Estimated by a model fitted to DFT

compound	functional	remark	ideal work of separation [J/m²]
I4/m Nb21S8(100) on Pm-3n Mo3Si(100)	ML-r2SCAN+rVV10	-	3.9
bcc sodium(111) on top of 6H silicon carbide (0001)B	ML-r2SCAN+rVV10	this method failed a lab check: work of separation	2.3
P63/mmc MnAs(10-10) on Pnna SnWO4(010)	ML-r2SCAN+rVV10	this method failed a lab check: work of separation	0.5
Ta(110) on IrO2(100) (rutile structure)	ML-r2SCAN+rVV10	this method has passed no lab check, and failed one on pairs that react	5.5
hexagonal niobium gallium carbide (0001) on top of cubic indium antimonide (111)A	ML-r2SCAN+rVV10	this method failed a lab check: work of separation	3.1
osmium(0001) deposited on polar orthorhombic hafnia-type zirconia(100)	ML-r2SCAN+rVV10	this method failed a lab check: a work of adhesion's change between two substrates	1.8
tetragonal CoGa3(111) on top of bcc chromium(100)	ML-r2SCAN+rVV10	-	3
Pm-3m AuZn(110) on Cmce Ba5Sb4(201)	ML-r2SCAN+rVV10	this method failed a lab check: work of separation	1.5
hexagonal rhenium(10-10) on top of NaCl-type ThGe(100)	ML-r2SCAN+rVV10	-	3.8
P-62m TaN(10-11) on P6/mmm LaGa2(0001)	ML-r2SCAN+rVV10	-	2.5
fcc rhodium(100) on top of tetragonal Pd4Se(110)	ML-r2SCAN+rVV10	-	3.8
C15 YPt2(110) on top of orthorhombic yttrium fluoride (010)	ML-r2SCAN+rVV10	this method failed a lab check: work of separation	0.9
monoclinic niobium diarsenide (10-1) on top of hexagonal molybdenum monocarbide (11-20)	ML-r2SCAN+rVV10	-	2.2
pyrochlore bismuth iridate (111) on top of tetragonal lanthanum oxyfluoride (101)	ML-r2SCAN+rVV10	this method failed a lab check: work of separation	1
tetragonal molybdenum disilicide (101) on top of hexagonal cobalt(10-10)	ML-r2SCAN+rVV10	-	4.1
scandium(0001) deposited on ditantalum boride (101)	ML-r2SCAN+rVV10	this method has passed no lab check, and failed one on pairs that react	3.9
tetragonal CoPt(001) on top of hexagonal scandium monotelluride (10-13)	ML-r2SCAN+rVV10	-	3.2
chalcopyrite magnesium germanium phosphide (100) on top of cubic copper(I) chloride (110)	ML-r2SCAN+rVV10	-	1
cubic potassium hexachloropalladate(IV) (111) on top of trigonal SrZn2P2(0001)	ML-r2SCAN+rVV10	-	0.7
hexagonal nickel antimonide (10-10) on top of tetragonal tungsten disilicide (101)	ML-r2SCAN+rVV10	-	1.4
cubic hafnium carbide (100) on top of hexagonal NbAu2(11-20)	ML-r2SCAN+rVV10	-	2.6
cubic iron monosilicide (110) on top of tetragonal germanium dioxide (110)	ML-r2SCAN+rVV10	-	1.2
P-3m1 HfTe2(0001) on I4/mmm Y2BiO2(101)	ML-r2SCAN+rVV10	-	0.8
tetragonal niobium arsenide (001) on top of fcc silver(110)	ML-r2SCAN+rVV10	-	2.8
rhombohedral LiPb(10-11) on top of trigonal samarium oxysulfide (0001)	ML-r2SCAN+rVV10	this method failed a lab check: work of separation	0.9
hexagonal palladium silicide (0001) on top of hexagonal magnesium(0001)	ML-r2SCAN+rVV10	-	2.7
post-perovskite CaPtO3(010) on top of monoclinic PrCuS2(001)	ML-r2SCAN+rVV10	-	2.5
4H silicon carbide (0001)A on top of rhombohedral RbDyO2(0001)	ML-r2SCAN+rVV10	-	0.4
fcc copper(100) on top of bcc vanadium(110)	ML-r2SCAN+rVV10	-	4.5
hexagonal magnesium diboride (10-11) on top of monoclinic barium bismuthate (010)	ML-r2SCAN+rVV10	this method failed a lab check: work of separation	3.1
cubic SrHg(111) on top of hexagonal copper aluminum oxide (11-20)	ML-r2SCAN+rVV10	this method failed a lab check: work of separation	1.3
C15 HfMo2(110) on top of cubic TaIr3(110)	ML-r2SCAN+rVV10	-	6.3